Estimates, from a fitted model

For each compound: ML-estimated Debye temperature [kelvin]; ML-estimated shear modulus μ [GPa]; ML-estimated volume per atom [Å³]; ML-estimated formation enthalpy [eV per atom]; ML-estimated volume modulus [GPa]
EuGdCuTe3 | 179, 20.9, 29.2, -1.36, 38
Ti3Ge | 375, 62, 16.29, -0.48, 120
TePd3 | 186, 24.6, 16.49, -0.31, 130
Sn0.0761Pb0.8749Au2 | 135, 20.1, 20.5, -0.03, 100
Pr0.5Nd0.5Ni1.78As2 | 312, 52, 16.84, -0.89, 100
Sr3Cu8P4 | 296, 40.7, 17.25, -0.55, 73
ZrMnBi | 242, 43.8, 21.4, -0.38, 80
V8Ge3S18 | 370, 42.3, 17.57, -0.92, 74
LuGeF | 276, 42.2, 17.05, -2.31, 90
Sr3MnZr2O9 | 545, 99, 12.93, -3.29, 150
Al(SnAu)2 | 183, 24.1, 21.1, -0.22, 90
Tb2RhGe3 | 309, 54, 20.1, -0.90, 100
GaSiSe | 265, 24.3, 22.9, -0.59, 38
EuAs12Ru4 | 337, 70, 18.30, -0.47, 130
Mo2SnC | 338, 77, 14.44, -0.08, 190
SrCr2Ni2 | 268, 31.6, 17.63, 0.03, 76